Approximate values from a learned model for possibly hypothetical materials (not simulated directly):

We ran ML-r2SCAN with HSE06's shift on Nb0.71Ti0.29O2.35 glass (remark: a learned potential made the glass; this method failed a lab check) and found that its estimated Tauc-plot optical bandgap is 4.11 eV.
When amorphous Hf65La25Ti10 oxide is calculated with ML-r2SCAN with HSE06's shift (remark: a learned potential made the glass; this method failed a lab check), the estimated Tauc-plot optical bandgap is 4.59 eV.
We ran ML-r2SCAN with HSE06's shift on Si0.56Al0.38Zr0.06O1.81 glass (remark: a learned potential made the glass; this method failed a lab check) and found that its estimated Tauc-plot optical bandgap is 5.87 eV.
We ran ML-r2SCAN with HSE06's shift on amorphous Ge26S16As10Se48 (remark: a learned potential made the glass; this method failed a lab check) and found that its estimated Tauc-plot optical bandgap is 1.68 eV.
We ran ML-r2SCAN with HSE06's shift on Ge0.05Sb0.26Te0.28Se0.41 glass (remark: a learned potential made the glass; this method failed a lab check) and found that its estimated Tauc-plot optical bandgap is 0.97 eV.
We ran ML-r2SCAN with HSE06's shift on niobium tantalum oxynitride glass (Ta/(Nb+Ta) = 0.31, N/(N+O) = 0.1) (remark: a learned potential made the glass; this method failed a lab check) and found that its estimated Tauc-plot optical bandgap is 3.77 eV.
We ran ML-r2SCAN with HSE06's shift on amorphous Nb64La36 oxide (remark: a learned potential made the glass; this method failed a lab check) and found that its estimated Tauc-plot optical bandgap is 4.48 eV.
We ran ML-r2SCAN with HSE06's shift on aluminum hafnium oxynitride glass (Hf/(Al+Hf) = 0.44, N/(N+O) = 0.36) (remark: a learned potential made the glass; this method failed a lab check) and found that its estimated Tauc-plot optical bandgap is 3.98 eV.
When amorphous Si75Al15Zr10 oxynitride with 30% N is calculated with ML-r2SCAN with HSE06's shift (remark: a learned potential made the glass; this method failed a lab check), the estimated Tauc-plot optical bandgap is 4.26 eV.
When amorphous As31S69 is calculated with ML-r2SCAN with HSE06's shift (remark: a learned potential made the glass; this method failed a lab check), the estimated Tauc-plot optical bandgap is 2.19 eV.
When Al0.53Ti0.41Hf0.06O1.73 glass is calculated with ML-r2SCAN with HSE06's shift (remark: a learned potential made the glass; this method failed a lab check), the estimated Tauc-plot optical bandgap is 4.24 eV.
We ran ML-r2SCAN with HSE06's shift on amorphous Hf74Mg26 oxide (remark: a learned potential made the glass; this method failed a lab check) and found that its estimated Tauc-plot optical bandgap is 5.58 eV.
When B0.16Te0.13Se0.71 glass is calculated with ML-r2SCAN with HSE06's shift (remark: a learned potential made the glass; this method failed a lab check), the estimated Tauc-plot optical bandgap is 1.30 eV.
We ran ML-r2SCAN with HSE06's shift on aluminum tantalum silicon oxynitride glass (Ta/(Al+Ta+Si) = 0.11, Si/(Al+Ta+Si) = 0.07, N/(N+O) = 0.37) (remark: a learned potential made the glass; this method failed a lab check) and found that its estimated Tauc-plot optical bandgap is 4.18 eV.
When silicon phosphorus oxynitride glass (P/(Si+P) = 0.43, N/(N+O) = 0.42) is calculated with ML-r2SCAN with HSE06's shift (remark: a learned potential made the glass; this method failed a lab check), the estimated Tauc-plot optical bandgap is 5.41 eV.
When Bi0.59P0.41O1.91 glass is calculated with ML-r2SCAN with HSE06's shift (remark: a learned potential made the glass; this method failed a lab check), the estimated Tauc-plot optical bandgap is 4.13 eV.
We ran ML-r2SCAN with HSE06's shift on Zr0.51Ta0.31Ti0.18O2.16 glass (remark: a learned potential made the glass; this method failed a lab check) and found that its estimated Tauc-plot optical bandgap is 4.46 eV.
We ran ML-r2SCAN with HSE06's shift on Zr0.61La0.2Hf0.13Ti0.06O1.9 glass (remark: a learned potential made the glass; this method failed a lab check) and found that its estimated Tauc-plot optical bandgap is 4.79 eV.
We ran ML-r2SCAN with HSE06's shift on glassy Ga0.52Al0.27Sb0.21 (remark: a learned potential made the glass; this method failed a lab check) and found that its estimated Tauc-plot optical bandgap is 1.07 eV.
When Ge0.05Te0.38Se0.06S0.51 glass is calculated with ML-r2SCAN with HSE06's shift (remark: a learned potential made the glass; this method failed a lab check), the estimated Tauc-plot optical bandgap is 0.92 eV.
When Ge0.43As0.04Te0.08Se0.45 glass is calculated with ML-r2SCAN with HSE06's shift (remark: a learned potential made the glass; this method failed a lab check), the estimated Tauc-plot optical bandgap is 0.90 eV.
We ran ML-r2SCAN with HSE06's shift on Sn0.38Se0.62 glass (remark: a learned potential made the glass; this method failed a lab check) and found that its estimated Tauc-plot optical bandgap is 0.94 eV.
When amorphous Ta71Zr15Pb14 oxide is calculated with ML-r2SCAN with HSE06's shift (remark: a learned potential made the glass; this method failed a lab check), the estimated Tauc-plot optical bandgap is 4.47 eV.
We ran ML-r2SCAN with HSE06's shift on Ag0.17Te0.08Se0.21S0.54 glass (remark: a learned potential made the glass; this method failed a lab check) and found that its estimated Tauc-plot optical bandgap is 0.98 eV.